Interstitial O in Bi2O2(SO4) [C2/c] (in the growth that favours it most) was studied in ML-r2SCAN with HSE06 band edges (remark: further charges may be stable), where its formation energy with the Fermi level at midgap equals 1.96 eV. Zr_i in cuprous aluminum tetrachloride (CuAlCl4) [P-42c] (in the growth environment that most promotes this defect) was studied in ML-r2SCAN with HSE06 band edges (remark: further charges may be stable), where its formation energy with the Fermi level at midgap equals 5.34 eV. Within ML-r2SCAN with HSE06 band edges, Ta_Al in TaAlSrO5 [C2/c] (in the growth environment that most promotes this defect) (remark: further charges may be stable) is found to have a formation energy with the Fermi level at midgap of -1.70 eV. Within ML-r2SCAN with HSE06 band edges, Br on O's site in La2(SeO3)3 [Pnma] (in the growth that favours it most) (remark: further charges may be stable) is found to have a formation energy with the Fermi level at midgap of 1.58 eV. Within ML-r2SCAN with HSE06 band edges, Y vacancy in KYMo2O8 [Pbcn] (in the growth that favours it most) (remark: further charges may be stable) is found to have a formation energy with the Fermi level at midgap of 4.35 eV. Within ML-r2SCAN+rVV10 with HSE06 band edges, Hg vacancy in MgHg2S3 [Cmc21] (in the growth that favours it most) (remark: further charges may be stable) is found to have a formation energy with the Fermi level at midgap of 1.91 eV. Within ML-r2SCAN with HSE06 band edges, Cu vacancy in Cu2GaBS4 [I-4] (in the growth that favours it most) (remark: further charges may be stable) is found to have a formation energy with the Fermi level at midgap of -0.62 eV. Mo_Cu in CuAg2PO4 [P1] was studied in an ML model of the study of a defect (r2SCAN, against HSE06's band edges) (remark: further charges may be stable), where its formation energy of the defect with the Fermi level at mid-gap, under growth conditions that favour it equals 4.84 eV. Within ML-r2SCAN with HSE06 band edges, Tm incorporated on the Cu sublattice in wurtzite-stannite Cu$_{2}$CdSiSe$_{4}$ (in the growth that favours it most) (remark: further charges may be stable) is found to have a formation energy with the Fermi level at midgap of 2.62 eV. As vacancy in In7GaAs8 [F-43m] (in the growth that favours it most) was studied in ML-r2SCAN+rVV10 with HSE06 band edges (remark: further charges may be stable), where its formation energy with the Fermi level at midgap equals 1.54 eV. Within ML-r2SCAN with HSE06 band edges, N on O's site in PdIn7V7O28(SO4) [P1] (in the growth that favours it most) (remark: further charges may be stable) is found to have a formation energy with the Fermi level at midgap of 3.99 eV. V_F in In2GeO4F2 [Pnma] (in the growth environment that most promotes this defect) was studied in ML-r2SCAN with HSE06 band edges (remark: further charges may be stable), where its formation energy with the Fermi level at midgap equals -0.59 eV. Within an ML model of the study of a defect (r2SCAN+rVV10, against HSE06's band edges), Cu_i in ordered AgInSe1.5S0.5 [C2] (remark: further charges may be stable) is found to have a formation energy of the defect with the Fermi level at mid-gap, under growth conditions that favour it of 0.85 eV. Within ML-r2SCAN+rVV10 with HSE06 band edges, Ni_Al in ordered AlP0.75As0.25 [P-43m] (in the growth environment that most promotes this defect) (remark: further charges may be stable) is found to have a formation energy with the Fermi level at midgap of 2.08 eV. Within ML-r2SCAN with HSE06 band edges, Sb_O in BaZn2P2O8 [P21/c] (in the growth environment that most promotes this defect) (remark: further charges may be stable) is found to have a formation energy with the Fermi level at midgap of 3.15 eV. S on I's site in Tl2YInI6 [R3] (in the growth that favours it most) was studied in ML-r2SCAN+rVV10 with HSE06 band edges (remark: further charges may be stable), where its formation energy with the Fermi level at midgap equals 0.25 eV. Within an ML model of the study of a defect (r2SCAN, against HSE06's band edges), interstitial H in YCu2ScTe2Se2 [R3m] (remark: further charges may be stable) is found to have a formation energy of the defect with the Fermi level at mid-gap, under growth conditions that favour it of 1.26 eV. Within an ML model of the study of a defect (r2SCAN, against HSE06's band edges, with one trapped carrier's self-interaction removed), Si_Ca in Bi2CaSiO6 [P42/mcm] (remark: further charges may be stable) is found to have a formation energy of the defect with the Fermi level at mid-gap, under growth conditions that favour it of 1.55 eV. Within ML-r2SCAN with HSE06 band edges, Ta_i in scandium tantalate (ScTaO4) [P2/c] (in the growth environment that most promotes this defect) (remark: further charges may be stable) is found to have a formation energy with the Fermi level at midgap of -0.68 eV. V_Al in AlBeZnPN4 [Pc] (in the growth environment that most promotes this defect) was studied in ML-r2SCAN with HSE06 band edges (remark: further charges may be stable), where its formation energy with the Fermi level at midgap equals 4.68 eV. Sn on Sb's site in Na3SmSb2 [Ia-3] (in the growth that favours it most) was studied in ML-r2SCAN with HSE06 band edges (remark: further charges may be stable), where its formation energy with the Fermi level at midgap equals 0.77 eV. N on O's site in Cu2MoO4 [Fddd] (in the growth that favours it most) was studied in ML-r2SCAN with HSE06 band edges (remark: further charges may be stable), where its formation energy with the Fermi level at midgap equals 2.43 eV. Interstitial H in Al2MoO6 [Aea2] was studied in an ML model of the study of a defect (r2SCAN, against HSE06's band edges) (remark: further charges may be stable), where its formation energy of the defect with the Fermi level at mid-gap, under growth conditions that favour it equals -0.45 eV. Co on Zr's site in Mg2Zr3Be4N8 [P-1] was studied in an ML model of the study of a defect (r2SCAN, against HSE06's band edges) (remark: further charges may be stable), where its formation energy of the defect with the Fermi level at mid-gap, under growth conditions that favour it equals 2.68 eV.